ML estimates for materials that may not exist.

When AgMg2Al2 in Cmc21 is calculated with ML-r²SCAN, the bulk modulus is 66 GPa.
We ran ML-r²SCAN on VNi2 on F-terminated diamond(001) and found that its interface energy is -1.4 J/m².
When AgO4PtRh in P2/m is calculated with ML-GGA-PBEsol, the static dielectric constant is 11.
When Zn13CoNi9 in P-6m2 is calculated with ML-r²SCAN, the formation energy is -0.1 eV per atom.
When the ZnF2(100) (rutile structure)/Os(0001) interface is calculated with ML-r2SCAN+rVV10 with HSE06 band edges, the electron barrier is 2.2 eV.
We ran ML-r2SCAN+rVV10 on KO4Ti5 in P63mc and found that its shear modulus is 108 GPa.
When a neutral O vacancy in Ba3V2O8 in Pnma (O-rich) is calculated with ML-r²SCAN, the formation energy is 5.4 eV.
We ran ML-HSE on B3GaSb4 in P-43m and found that its electronic permittivity is 12.
When the (001) surface of Cu2In3Sn in P4/nmm is calculated with ML-RPBE, the adsorption energy of H by RPBE is 0.5 eV.
When AgCo4Cu5La2 in I4mm is calculated with ML-r²SCAN, the plasma frequency is 2.7 eV.
We ran ML-r2SCAN+rVV10 with HSE06 band edges on R-3m NaLuS2(10-14) on F-43m InP(110) and found that its valence offset (film less substrate) is -1.1 eV.
We ran ML-HSE on the (11-20) facet of Hf3O13Pb4Te in R3m (from the bulk band edges) and found that its ionization potential is 6.1 eV.
We ran ML-HSE on AgInSSe in P21/m and found that its predicted band gap is 0.9 eV.
We ran ML-r2SCAN+rVV10 on amorphous Sb16Se72Te12 (remark: a learned potential made the glass) and found that its formation energy is 0.0 eV/atom.
When F vacancy diffusion in BBaBiF10 in Pnma (ion charge: -1, path: the easiest) is calculated with ML-HSE06 on a learned potential's paths, the migration barrier is 0.3 eV.
We ran ML-r2SCAN+rVV10 with HSE06 band edges on cubic CsF(100)/tetragonal Ba4As2O(001) and found that its valence offset (film less substrate) is -5.3 eV.
We ran ML-HSE on the (1-11) facet of C12H12ClNO3 in P-1 (from the bulk band edges) and found that its ionization potential is 6.2 eV.
When Ba6N2Se3 in R-3c is calculated with ML-r2SCAN+rVV10, the formation energy is -1.6 eV per atom.
When MoO6W in R3m is calculated with ML-r²SCAN, the hole mass is 2.5 m_e.
When an AgNb0.75Ta0.25O3/LaIn0.5Sc0.5O3 heterostructure on AgTa0.25Nb0.75O3(001) is calculated with an ML model of a dielectric-dependent hybrid+SOC (remark: this method failed a lab check), the hole barrier from the first layer into the second is 0.8 eV.
When MgMn2Zn3Pt2 in P4/mmm is calculated with ML-r²SCAN, the formation energy is -0.5 eV per atom.
We ran ML-HSE on Sb on Se's site in BiIn2Se4 in P4/nnc (remark: further charges may be stable) and found that its transition level above valence band (+1/0) is 0.6 eV.
When AgAu6Pb2SbSr2 in P21/m is calculated with ML-r²SCAN, the formation energy is -0.4 eV per atom.
When a PbSn0.25Hf0.75O3/LaScO3 heterostructure on Ba0.5Sr0.5TiO3(001) is calculated with an ML model of a dielectric-dependent hybrid+SOC (remark: this method failed a lab check), the hole barrier from the first layer into the second is 0.7 eV.